crystal; functional; remark; result
a-As₀.₁₂Sb₀.₀₆S₀.₈₂; ML-HSE; a learned potential made the glass; predicted bandgap without tail states 2.65 eV
a-Ge₀.₃₂As₀.₂₂Se₀.₄₆; ML-r²SCAN+D3; a learned potential made the glass; predicted bandgap without tail states 1.45 eV
a-Ga₀.₂₈Si₀.₇₂; ML-HSE; a learned potential made the glass; predicted bandgap without tail states 2.06 eV
amorphous Ge22Si11As8Se43S16; ML-r²SCAN+D3; a learned potential made the glass; predicted bandgap without tail states 1.84 eV
amorphous As40Ge14Se37Te9; ML-HSE; a learned potential made the glass; predicted bandgap without tail states 1.88 eV
a-Ga₀.₆₃La₀.₂₇Mg₀.₁O₁.₄₅; ML-r²SCAN; a learned potential made the glass; predicted E_gap (incl. tail states) 3.58 eV
a-Si₀.₁₁As₀.₅₆Se₀.₃₃; ML-r²SCAN+D3; a learned potential made the glass; predicted bandgap without tail states 1.58 eV
a-As₀.₀₈Sb₀.₀₉Te₀.₁₇Se₀.₆₆; ML-r²SCAN+D3; a learned potential made the glass; predicted bandgap without tail states 1.17 eV
amorphous magnesium silicon tantalum oxynitride (Si/(Mg+Si+Ta) = 0.37, Ta/(Mg+Si+Ta) = 0.13, N/(N+O) = 0.23); ML-r²SCAN; a learned potential made the glass; predicted E_gap (incl. tail states) 3.25 eV
amorphous Sb8Ge15Se55Te22; ML-HSE; a learned potential made the glass; predicted bandgap without tail states 1.83 eV
amorphous Si83Y12Sr5 oxide; ML-r²SCAN; a learned potential made the glass; predicted E_gap (incl. tail states) 4.73 eV
a-Ga₀.₈Ge₀.₁₃Se₀.₀₇; ML-r²SCAN+D3; a learned potential made the glass; predicted bandgap without tail states 1.64 eV
glassy 64SiO2-36TiO2 (mol%); ML-r²SCAN; a learned potential made the glass; predicted E_gap (incl. tail states) 3.40 eV
amorphous La39Si32Al29 oxide; ML-r²SCAN; a learned potential made the glass; predicted E_gap (incl. tail states) 4.40 eV
a-Ga₀.₀₅As₀.₅₄Se₀.₁S₀.₃₁; ML-HSE; a learned potential made the glass; predicted bandgap without tail states 2.06 eV
amorphous Y43As32Sc25 oxide; ML-HSE; a learned potential made the glass; predicted E_gap (incl. tail states) 4.95 eV